Surrogate-model predictions

Se on O's site next to Ti on Hf's site in HfZrO4 (space group Pc) (an ordered alloy) was studied in estimated HSE06, where its binding energy (positive if they attract) (Se_O(+6) + Ti_Hf(0) → Se_O–Ti_Hf(+6)) equals 1.44 eV. Within ML-estimated HSE06, a pair made of a N vacancy defect and a Ba atom occupying a Si lattice site in sinoite (Si2N2O) is found to have a binding energy (positive if they attract) (Ba_Si(-2) + v_N(0) → Ba_Si–v_N(-2)) of 2.52 eV. Within ML-estimated HSE06, a pair made of Ni in an interstitial position and Li in an interstitial position in C (space group Fd-3m) is found to have a binding energy (positive if they attract) (Fermi level at mid-gap) of 0.8 eV. Within ML-estimated HSE06, a pair made of a Ge atom occupying a Zn lattice site and an As atom occupying a Zn lattice site in ZnO is found to have a binding energy (positive if they attract) (Fermi level at the valence band's top) of -2.33 eV. Al on Sn's site next to Ca on Sn's site in rutile SnO2 (space group P42/mnm) was studied in ML-HSE06, where its binding energy (positive if they attract) (Fermi level at mid-gap) equals 0.1 eV. Within surrogate HSE06, a pair made of Ni in an interstitial position and C in an interstitial position in h-BN (space group P6_3/mmc) (remark: shallow levels aren't counted) is found to have a transition level below conduction band (+1/0) of 3.59 eV. Within ML-predicted HSE06, a pair made of a Zr atom occupying an Al lattice site and a Sc atom occupying an Al lattice site in AlN (remark: shallow levels aren't counted) is found to have a transition level above valence band (0/-1) of 5.01 eV. A pair made of H in an interstitial position and Cl in an interstitial position in molybdenite (MoS2) (space group P6_3/mmc) was studied in ML-predicted HSE06 (remark: shallow levels aren't counted), where its transition level above valence band (+2/0) equals 0.27 eV. Within ML-estimated HSE06, a pair made of a N atom occupying a Si lattice site and a Hf atom occupying a Si lattice site in 4H-SiC (space group P6_3mc) is found to have a binding energy (positive if they attract) (Fermi level at mid-gap) of 0.48 eV. Mn diffusing interstitially in θ-Al2O3 (charge state +1) was studied in ML-r2SCAN, where its migration barrier equals 0.35 eV. Within estimated HSE06, a pair made of a Ga atom occupying a P lattice site and a B atom occupying an In lattice site in InP (remark: shallow levels aren't counted) is found to have a transition level below conduction band (0/-1) of 0.43 eV. Be on Sn's site next to interstitial Be in α-SnO (space group P4/nmm) was studied in surrogate HSE06, where its binding energy (positive if they attract) (Be_Sn(-2) + Be_i(+2) → Be_Sn–Be_i(0)) equals 2.03 eV. A pair made of O in an interstitial position and a Fe atom occupying a Ga lattice site in CuAu-I ordered In0.5Ga0.5As (ordered alloy phase) was studied in ML-HSE06 (remark: shallow levels aren't counted), where its transition level above valence band (0/-1) equals 0.39 eV. A pair made of an O vacancy defect and a Hf atom occupying a Mg lattice site in MgO was studied in estimated HSE06 (remark: shallow levels aren't counted), where its transition level above valence band (+2/+1) equals 4.83 eV. Within ML-predicted HSE06, a pair made of Li in an interstitial position and a C atom occupying a Se lattice site in ZnSe (remark: shallow levels aren't counted) is found to have a transition level above valence band (0/-1) of 0.62 eV. Within estimated HSE06, a pair made of a Sr atom occupying a Ti lattice site and a S atom occupying an O lattice site in rutile TiO2 is found to have a binding energy (positive if they attract) (S_O(+6) + Sr_Ti(-2) → S_O–Sr_Ti(+4)) of 1.2 eV. Zr diffusing interstitially in cuprite Cu2O (charge state +2) was studied in ML-r2SCAN, where its migration barrier equals 0.98 eV. Within ML-estimated HSE06, a pair made of a P atom occupying a Zr lattice site and a Ca atom occupying a Zr lattice site in m-ZrO2 is found to have a binding energy (positive if they attract) (Ca_Zr(0) + P_Zr(+1) → Ca_Zr–P_Zr(+1)) of 1.09 eV. Within surrogate HSE06, N on O's site next to Ni on Si's site in HfSiO4 (space group I41/amd) (remark: shallow levels aren't counted) is found to have a transition level above valence band (-3/-4) of 7.16 eV. Within ML-estimated HSE06, a pair made of a Si atom occupying a W lattice site and a Li atom occupying a W lattice site in tungstenite (WS2) (space group P6_3/mmc) (remark: shallow levels aren't counted) is found to have a transition level above valence band (0/-1) of 0.25 eV. A pair made of vanadium in an interstitial position and a P atom occupying an O lattice site in A-La2O3 was studied in estimated HSE06, where its binding energy (positive if they attract) (P_O(-1) + vanadium_i(+1) → P_O–vanadium_i(0)) equals 1 eV. Within ML-estimated HSE06, F on O's site next to Mo on Hf's site in monoclinic HfO2 (space group P21/c) is found to have a binding energy (positive if they attract) (F_O(+1) + Mo_Hf(+1) → F_O–Mo_Hf(+2)) of -0.28 eV. La on Ga's site next to interstitial H in wurtzite GaN (space group P63mc) was studied in ML-HSE06 (remark: shallow levels aren't counted), where its transition level above valence band (+1/-1) equals 2.93 eV. Interstitial Cu next to interstitial Fe in α-quartz SiO2 (space group P3221) was studied in ML-estimated HSE06 (remark: shallow levels aren't counted), where its transition level above valence band (+3/+2) equals 0.79 eV. He migration by the interstitial mechanism in InGaZnO4 (space group P2/m) (ordered crystalline, charge +2) was studied in ML-predicted r2SCAN, where its migration barrier equals 1.17 eV. I diffusing interstitially in fluorite-type CaF2 (charge state +1) was studied in ML-HSE06, where its migration barrier equals 1.19 eV. Zn on Ge's site next to Zn on Ge's site in diamond-cubic Ge (space group Fd-3m) was studied in ML-predicted HSE06, where its binding energy (positive if they attract) (Zn_Ge(-2) + Zn_Ge(-2) + 2 h⁺ → Zn_Ge–Zn_Ge(-2)) equals -0.26 eV. W on In's site next to interstitial Ni in bixbyite In2O3 (space group Ia-3) was studied in ML-estimated HSE06, where its binding energy (positive if they attract) (W_In(+3) + Ni_i(0) + 2 e⁻ → W_In–Ni_i(+1)) equals 0.53 eV. Within ML-estimated HSE06, a pair made of Fe in an interstitial position and a Mn atom occupying a Ge lattice site in rutile GeO2 (space group P4_2/mnm) is found to have a binding energy (positive if they attract) (Mn_Ge(-1) + Fe_i(+1) → Mn_Ge–Fe_i(0)) of 1.14 eV. A pair made of a Zn atom occupying a Ga lattice site and a Ti atom occupying a Ga lattice site in GaAs was studied in ML-predicted HSE06, where its binding energy (positive if they attract) (between neutral defects) equals 1.01 eV. Within surrogate HSE06, a pair made of Co in an interstitial position and a B atom occupying a Ga lattice site in GaSb is found to have a binding energy (positive if they attract) (between neutral defects) of 0.05 eV. Within ML-predicted HSE06, a pair made of Mn in an interstitial position and a Cl atom occupying an O lattice site in zircon (ZrSiO4) is found to have a binding energy (positive if they attract) (Cl_O(-1) + Mn_i(0) → Cl_O–Mn_i(-1)) of 0.72 eV.